Task: estimate the ML-r²SCAN and r²SCAN+rVV10 result for K4ZnSb2 (R-3m).
Answer: lattice contribution to the static dielectric constant 2.81